- Ca3SnO (space group Pm-3m, no. 221), Nd dopant on a Ca site (NdCa), at the chemical potential limit most favorable to the defect: ML-r²SCAN+rVV10 with HSE06 band edges (remark: further charges may be stable) formation energy (charge 0, Fermi level at VBM) 0.36 eV
- YPaO4 (space group Pnc2, no. 30), Ta dopant on a Pa site (TaPa), at the chemical potential limit most favorable to the defect: ML-r²SCAN with HSE06 band edges (remark: further charges may be stable) formation energy (charge 0, Fermi level at VBM) 0.77 eV
- Ca3Hf2NiHg2O11 (space group R-3, no. 148), F dopant on an O site (FO), at the chemical potential limit most favorable to the defect: ML-r²SCAN with HSE06 band edges (remark: further charges may be stable) formation energy (charge 0, Fermi level at VBM) 0.96 eV
- ZrO2 (space group Pca21), F on O's site, in the growth that favours it most: ML-r²SCAN with HSE06 band edges (remark: further charges may be stable) formation energy (charge 0, Fermi level at VBM) 0.61 eV
- WSi2As4 (space group P-6m2), Al on Si's site, in the growth that favours it most: ML-r²SCAN with HSE06 band edges (remark: further charges may be stable) formation energy (charge 0, Fermi level at VBM) 0.62 eV
- Mg2YAg5S6 (space group C2/m, no. 12), Mg on the Y site (MgY), at the chemical potential limit most favorable to the defect: ML-r²SCAN with HSE06 band edges (remark: further charges may be stable) formation energy (charge 0, Fermi level at VBM) 0.89 eV
- ZnZrTa2O8 (space group P2, no. 3), Zn vacancy (VZn), at the chemical potential limit most favorable to the defect: ML-r²SCAN with HSE06 band edges (remark: further charges may be stable) formation energy (charge 0, Fermi level at VBM) 4.40 eV
- Ag2MgGeS4 (space group I-4, no. 82), Y dopant on an Ag site (YAg), at the chemical potential limit most favorable to the defect: ML-r²SCAN with HSE06 band edges (remark: further charges may be stable) formation energy (charge 0, Fermi level at VBM) 2.90 eV
- K2TiO3 (space group Cmcm, no. 63), Cr dopant on a Ti site (CrTi), at the chemical potential limit most favorable to the defect: ML-r²SCAN with HSE06 band edges (remark: further charges may be stable) formation energy (charge 0, Fermi level at VBM) 0.24 eV
- MgB2C2 (space group Cmce), Ga on C's site, in the growth that favours it most: ML-r²SCAN with HSE06 band edges (remark: further charges may be stable) formation energy (charge 0, Fermi level at VBM) 5.00 eV
- SiB2S (space group I-42d, no. 122), S vacancy (VS), at the chemical potential limit most favorable to the defect: ML-r²SCAN+rVV10 with HSE06 band edges (remark: further charges may be stable) formation energy (charge 0, Fermi level at VBM) 3.39 eV
- Zn7P10 (space group Fdd2, no. 43), Ge dopant on a P site (GeP), at the chemical potential limit most favorable to the defect: ML-r²SCAN with HSE06 band edges (remark: further charges may be stable) formation energy (charge 0, Fermi level at VBM) 1.14 eV
- SrAl2Ru2O8 (space group C2/c, no. 15), Ru on the Al site (RuAl), at the chemical potential limit most favorable to the defect: ML-r²SCAN with HSE06 band edges (remark: further charges may be stable) formation energy (charge 0, Fermi level at VBM) 1.14 eV
- AlSiSe3 (space group P-31m), N on Se's site, in the growth that favours it most: ML-r²SCAN+rVV10 with HSE06 band edges (remark: further charges may be stable) formation energy (charge 0, Fermi level at VBM) 3.10 eV
- In3ScO6 (space group R-3, no. 148), Mg dopant on an In site (MgIn), at the chemical potential limit most favorable to the defect: ML-r²SCAN with HSE06 band edges (remark: further charges may be stable) formation energy (charge 0, Fermi level at VBM) 1.96 eV
- ZnAlAsSe (space group P42/m), O on As's site, in the growth that favours it most: ML-r²SCAN with HSE06 band edges (remark: further charges may be stable) formation energy (charge 0, Fermi level at VBM) 3.07 eV
- gamma-Ca3(PO4)2, N dopant on an O site (NO), at the chemical potential limit most favorable to the defect: ML-r²SCAN with HSE06 band edges (remark: further charges may be stable) formation energy (charge 0, Fermi level at VBM) 2.27 eV
- KRb2AcBr6 (space group P21/c, no. 14), Se dopant on a Br site (SeBr), at the chemical potential limit most favorable to the defect: ML-r²SCAN+rVV10 with HSE06 band edges (remark: further charges may be stable) formation energy (charge 0, Fermi level at VBM) 1.39 eV
- Cs2Ag2PuSe4 (space group C2/m, no. 12), Mg dopant on a Pu site (MgPu), at the chemical potential limit most favorable to the defect: ML-r²SCAN with HSE06 band edges (remark: further charges may be stable) formation energy (charge 0, Fermi level at VBM) 1.15 eV
- AgCuGa2O4 (space group P-6m2, no. 187), Mg dopant on a Cu site (MgCu), at the chemical potential limit most favorable to the defect: ML-r²SCAN with HSE06 band edges (remark: further charges may be stable) formation energy (charge 0, Fermi level at VBM) 3.05 eV
- Sb2Te2S (space group R-3m), S on Sb's site, in the growth that favours it most: ML-r²SCAN+rVV10 with HSE06 band edges (remark: further charges may be stable) formation energy (charge 0, Fermi level at VBM) 1.62 eV
- KCu2NbSe4 (space group Ama2), W on Nb's site, in the growth that favours it most: ML-r²SCAN+rVV10 with HSE06 band edges (remark: further charges may be stable) formation energy (charge 0, Fermi level at VBM) 0.87 eV
- Ag2B2SeS3 (space group C2, no. 5), Si dopant on a B site (SiB), at the chemical potential limit most favorable to the defect: ML-r²SCAN with HSE06 band edges (remark: further charges may be stable) formation energy (charge 0, Fermi level at VBM) 2.49 eV
- MoTe2 (space group P63/mmc, no. 194), I dopant on a Te site (ITe), at the chemical potential limit most favorable to the defect: ML-r²SCAN+rVV10 with HSE06 band edges (remark: further charges may be stable) formation energy (charge 0, Fermi level at VBM) 1.85 eV
- Ca2MgO3 (space group P-3m1, no. 164), Eu dopant on a Ca site (EuCa), at the chemical potential limit most favorable to the defect: ML-r²SCAN with HSE06 band edges (remark: further charges may be stable) formation energy (charge 0, Fermi level at VBM) 0.61 eV
- Hg3S2Cl2 (space group I213), interstitial H, in the growth that favours it most: ML-r²SCAN+rVV10 with HSE06 band edges (remark: further charges may be stable) formation energy (charge 0, Fermi level at VBM) 1.89 eV
- Mg4ZnS5 (space group R3m), Zn on Mg's site, in the growth that favours it most: ML-r²SCAN with HSE06 band edges (remark: further charges may be stable) formation energy (charge 0, Fermi level at VBM) -0.05 eV
- AgScSe2 (space group P-3m1, no. 164), O dopant on a Se site (OSe), at the chemical potential limit most favorable to the defect: ML-r²SCAN with HSE06 band edges (remark: further charges may be stable) formation energy (charge 0, Fermi level at VBM) 1.21 eV
- HgCd2SeTe2 (space group Cmc21, no. 36), Cd vacancy (VCd), at the chemical potential limit most favorable to the defect: ML-r²SCAN+rVV10 with HSE06 band edges (remark: further charges may be stable) formation energy (charge 0, Fermi level at VBM) 1.54 eV
- InAl7O12 (space group P-1, no. 2), interstitial H (H_i), at the chemical potential limit most favorable to the defect: ML-r²SCAN with HSE06 band edges (remark: further charges may be stable) formation energy (charge 0, Fermi level at VBM) 3.11 eV
- Rb2Ca6Ge4O15 (space group P2/c, no. 13), N dopant on an O site (NO), at the chemical potential limit most favorable to the defect: ML-r²SCAN with HSE06 band edges (remark: further charges may be stable) formation energy (charge 0, Fermi level at VBM) 2.59 eV
- MgHgSi2P4 (space group I-4, no. 82), Co dopant on a Mg site (CoMg), at the chemical potential limit most favorable to the defect: ML-r²SCAN with HSE06 band edges (remark: further charges may be stable) formation energy (charge 0, Fermi level at VBM) 1.41 eV